Estimates, from a fitted model

For each compound: ML-estimated bulk modulus B [GPa]; ML-estimated Youngs modulus [GPa]
Br16 Cs10 Fe3 13.5 16.4
Ti4GeC3 194 335
Mg1.71Fe1.29O4 170 201
H2O2Sr 31.8 48.4
ZrSe4 30.2 43.8
La0.15Gd1.85Hf2O7 174 232
Fe1.05Te0.94S0.06 35.5 53
Fe5 Pd2 139 147
Er0.01Gd0.99Pd3B0.35 146 131
K2 Nb1 Ni2 O5 82 117
Cs2SeBr6 (cesium hexabromoselenate) (Fm-3m, cubic) 14.0 18.1
O7 Pb1 Zr3 141 186
Ti3In0.05Al1.05C1.8 158 286
Bi1 S19 V7 36.8 53
Zn0.96Cu0.03Pb0.0098Sr0.0002CO3 126 133
Au22 Re1 173 82
B1 S1 Sn2 60 75
Co1 Mo2 O8 Yb1 98 102
N1 Sn1 91 155
As2 Cd1 H6 O7 31.7 37.9
KMn2O4 85 94
Ba1 Ge2 Ni1 O6 86 110
DyHf2 75 97
C1 Ho2 N6 Sn4 79 114
Bi1 F1 O2 Pb1 53 60
Al1 Bi2 Cl1 O4 (P4/mmm, tetragonal) 78 106
Ca7TiO9 113 189
Sb1 Te1 38.0 47.8
Ba0.95Sr0.05Cu13 105 107
V1.7P0.3O5 74 97
H4 In2 Mn2 O7 101 109
Y0.5Ca0.5MnN3 113 150